Crystal & Space group & Case & Method & Result \\
\hline
Y3V2Cu & P-3m1 & (0001) surface & ML-r²SCAN & adsorption energy of CH3 by r2SCAN -0.14 eV \\
CoF12Mg4Rb & #81 & (110) surface & an ML model of the study of adsorption in HSE06 (starting from r²SCAN+rVV10's structures) & adsorption energy of CO by HSE06 -0.54 eV \\
CsNbO6Te & #74 & (001) surface & an ML model of the study of adsorption in HSE06+D4 (starting from r²SCAN's structures) & adsorption energy of H by HSE06+D4 -1.57 eV \\
OsIr2 & P3112 & (0001) surface & ML-RPBE & adsorption energy of O by RPBE 0.59 eV \\
Al3CuSc3Sn2 & #189 & (10-10) surface & ML-RPBE & adsorption energy of C by RPBE 2.22 eV \\
CoFeLi4S4 & #111 & (001) surface & an ML model of the study of adsorption in HSE06+D4 (starting from r²SCAN+rVV10's structures) & adsorption energy of O by HSE06+D4 1.84 eV \\
GaRhTa & #62 & (210) surface & ML-r²SCAN & adsorption energy of CO by r2SCAN -1.97 eV \\
Al6Ni3Sc2Si3Te4 & #194 & (10-12) surface & an ML model of the study of adsorption in HSE06 (starting from r²SCAN's structures) & adsorption energy of N by HSE06 -0.74 eV \\